Approximate values: calculated results with some random noise added.

For iron diffusing interstitially in wurtzite AlN (charge state 0, unpaired electrons: 2) (remark: 2 of the search's elastic bands or relaxations gave no result, which could hide a lower path), the upper limit of the migration energy for three-dimensional diffusion expected from approximate r²SCAN is 2.29 eV.
The value we adopt for the approximate r²SCAN upper limit of the migration energy for three-dimensional diffusion of the magnesium–vacancy pair moving on the lanthanum sublattice in hexagonal La2O3 (charge state -4) (remark: The guest and the vacancy have formal charges of one sign, so they may repel, and be kept together only by the definition) is about 1.51 eV.
Q: What is the approximate r²SCAN upper limit of the migration energy for three-dimensional diffusion for tantalum diffusing interstitially in monoclinic ZrO2 (charge state +2, unpaired electrons: 1)? A: 2.80 eV.
If you need the upper limit of the migration energy for three-dimensional diffusion for iron diffusing interstitially in rutile SnO2 (charge state +2, unpaired electrons: 4) (remark: In r2SCAN, at the highest saddle, a mostly filled level lies 0.29 eV above the host's conduction edge, so with that method's gap the defect may not hold this charge there), approximate r²SCAN gives about 1.3 eV.
For a system consisting of the indium–vacancy pair moving on the lanthanum sublattice in hexagonal La2O3 (charge state -3), the approximate r²SCAN upper limit of the migration energy for three-dimensional diffusion is 1.54 eV.
Turning to zirconium diffusing interstitially in polar orthorhombic HfO2 (charge state +4) (remark: r2SCAN's barrier changed by +0.48 eV from the smaller supercell to the larger, so it may not be converged in the cell's size), the approximate r²SCAN upper limit of the migration energy for three-dimensional diffusion amounts to 3.32 eV.
The approximate r²SCAN value of the upper limit of the migration energy for three-dimensional diffusion for boron diffusing interstitially in 4H-SiC (charge state +3) is 2.82 eV.
The approximate r²SCAN data give the upper limit of the migration energy for three-dimensional diffusion for the vanadium–vacancy pair moving on the titanium sublattice in C54 TiSi2 as 4.73 eV.
The activation barrier for migration along the (1 0 0) plane (upper bound) obtained with approximate r²SCAN for the silicon–vacancy pair moving on the aluminum sublattice in θ-Al2O3 (charge state -2) is 3.66 eV.
With exchange and correlation described by approximate r²SCAN, the upper limit of the migration energy for three-dimensional diffusion for manganese diffusing interstitially in hexagonal La2O3 (charge state +2, unpaired electrons: 5) (remark: The lowest form's or the saddle's largest moves, in the smaller cell and then in HSE06, add up to over 0.8 Å, so HSE06's value is less sure) is 2.36 eV.
What does approximate r²SCAN give for the upper limit of the migration energy for three-dimensional diffusion of nitrogen diffusing interstitially in 4H-SiC (charge state 0, unpaired electrons: 1)? about 3.06 eV.
With approximate r²SCAN, the upper limit of the migration energy for three-dimensional diffusion for the fluorine–vacancy pair moving on the oxygen sublattice in tetragonal ZrO2 (charge state +3) (remark: The guest and the vacancy have formal charges of one sign, so they may repel, and be kept together only by the definition) is 1.08 eV.
The approximate r²SCAN number for the upper limit of the migration energy for three-dimensional diffusion of Ti migration by the interstitial mechanism in ZrSiO4 (I41/amd, zircon-type, charge +2, unpaired electrons: 2) is 3.0 eV.
Evaluating the activation barrier for migration along the (2 0 -1) plane (upper bound) for chlorine diffusing interstitially in β-Ga2O3 (charge state +1) with approximate r²SCAN gives 1.92 eV.
Based on approximate r²SCAN, the upper limit of the migration energy for three-dimensional diffusion for Au migration by the interstitial mechanism in GaN (P63mc, wurtzite, charge +1) is estimated at about 1.47 eV.
